Approximate values from a learned model (not first-principles results):

[ML-RPBE] GaIr3(211) slab (Pm-3m): E_ad of C using RPBE = 1.61 eV
[ML-r2SCAN] Mg4N4Ti (P-1): r2SCAN-calculated ε_inf = 5.41
[ML-r2SCAN] amorphous Sn51In29Si20 oxide (remark: a learned potential made the glass): total dielectric constant (electronic + ionic) = 12.8
[an ML model of a dielectric-dependent hybrid + spin-orbit coupling] junction between β-(In0.125Ga0.875)2O3 and β-Al1.25In0.25Ga0.5O3 (substrate: β-AlGaO3(−201)) (remark: this method failed a lab check): valence band step from β-Al1.25In0.25Ga0.5O3 to β-In0.25Ga1.75O3 = 0.29 eV
[ML-r2SCAN+rVV10] bilayer of TaPtTe5 (remark: this method failed a lab check): work of separation W_sep = 0.348 J m-2
[ML-r2SCAN+rVV10] AsSeSnY (P3m1): m_e* = 0.46 m_0
[ML-r2SCAN] K18Ti7Al2O26 (C2/c): formation energy = -2.58 eV/atom
[ML-PBEsol] NZr4 (Pm-3m): predicted VBM–CBM gap = 0.00 eV
[ML-r2SCAN0] Ba2HfKO7Ta (P4/nmm) (remark: without LO-TO splitting): highest-frequency Γ mode without LO–TO splitting = 875 cm^-1
[ML-HSE06] melt-quenched amorphous SiO2-MgO-Y2O3 (molar ratio 75.3:17.2:7.5) (remark: a learned potential made the glass): predicted electronic band gap taking tail states into account = 5.75 eV
[ML-r2SCAN+rVV10] MgSb2Sr2(221) slab (Cmc2_1): E_surf = 0.73 J m-2
[ML-r2SCAN] Nb5Zn3 (I4/mcm), Zn and Nb on each other's sites, charge: 0: antisite pair formation energy (nearby sites) = 1.18 eV
[ML-r2SCAN] Br2Mg(110) slab (P4_2/mnm): ionisation energy = 7.46 eV
[ML-DD-RSH-CAM] OS5Sr6 (C2/m), sulfur-site vacancy (remark: further charges may be stable): (+1/0) thermodynamic transition level above the valence band edge = 3.66 eV
[ML-r2SCAN+rVV10] F6Hg3MoSe2 (C2/m): predicted VBM–CBM gap = 0.81 eV
[ML-r2SCAN] CsF6Sb (P-31c): m_e* = 0.89 m_0
[ML-r2SCAN] Mg4SrZn3 (P4/mmm): free-carrier plasma frequency = 5.98 eV
[ML-r2SCAN+rVV10 with HSE06 band edges] Fm-3m LaH2(111) on I-42d ZnSnAs2(110) (remark: this method failed a lab check): Φ_Bn = 0.01 eV
[ML-r2SCAN with HSE06 band edges] FPoY (P4/nmm), polonium interstitial (remark: further charges may be stable): (+1/0) thermodynamic transition level above the valence band edge = 0.43 eV
[ML-r2SCAN+rVV10 with HSE06 band edges] BaAu2P4(011)/Si(100), fit 2: valence band step from Si to BaAu2P4 = 0.05 eV
[ML-r2SCAN+rVV10] N3Pr2Y (Immm): bulk modulus B_0 = 154 GPa
[ML-r2SCAN+rVV10] CdPaCl6 (R-3): effective mass of a hole (m*_h) = 43 m_0
[ML-HSE06 + spin-orbit coupling] junction between Hg0.125Zn0.875S0.3125Se0.6875 and ZnCdS (43.75% Zn) (substrate: Ge(110)) (remark: this method failed a lab check): conduction band step from Hg0.125Zn0.875S0.3125Se0.6875 to Zn0.4375Cd0.5625S = -0.11 eV
[ML-r2SCAN] Mg4Y3 (Pbam): formation energy = -0.07 eV/atom
[ML-HSE06 + spin-orbit coupling] junction between AlGaAs (18.75% Al) and InAlP (37.5% In) (substrate: GaAs(001)) (remark: this method failed a lab check): conduction band step from Al0.1875Ga0.8125As to In0.375Al0.625P = -0.10 eV
[ML-r2SCAN+rVV10] AlNi3Pd2 (P4/mmm): formation energy = -0.25 eV/atom
[ML-HSE06] Rb3InV2O8 (P-3m1), interstitial Rb (remark: further charges may be stable): (+1/0) thermodynamic transition level above the valence band edge = 3.89 eV
[ML-r2SCAN+rVV10 with HSE06 band edges] La2SiO5(10-1) contacted by Pd2B(010) (remark: this method failed a lab check): Φ_Bn = 2.98 eV
[ML-r2SCAN+rVV10 with HSE06 band edges] TaON(100) contacted by Co2FeAl(111) (remark: this method failed a lab check): Φ_Bn = 0.40 eV
[ML-r2SCAN] Sc2Ni3Pd2 (R3m): G = 53 GPa
[ML-r2SCAN] HfCo2Si2 (P63): free-carrier plasma frequency = 2.67 eV
[an ML model of a learned potential] melt-quenched amorphous SiO2-Y2O3-Al2O3 (molar ratio 60.1:24.5:15.4): dens. = 3.49 g/cm^3